Formula	Space group	Method	450 nm reflectance [%]
Ga₂Mo₅	R3̄m	ML-r²SCAN	57.5
Sm2Pd2In	P4/mbm	ML-r²SCAN	47.8
Zn5Ga5NiB8Rh18	Amm2	ML-r²SCAN	47.2
ScMgCu	P6̄2m	ML-r²SCAN	54.3